Output of a DFT surrogate for materials that may not exist.

crystal  case  theory  remark  (+/0) donor level above the valence band [eV]
cation-ordered rocksalt NbLi3O4  substitutional Ni on the O site (Ni_O)  ML-HSE06  further charges may be stable  3.73